Properties predicted by machine learning for known or invented materials (not first-principles results)

ML-r2SCAN gives amorphous La45Si35Al20 oxynitride with 37% N (remark: a learned potential made the glass) a predicted gap with tail states of 2.97 eV.